Estimates for ideal, clean interfaces

ML-predicted r²SCAN+rVV10 gives Fd-3m YRh2(100) on Cmcm VB(010) a work of separation of 4.4 J/m².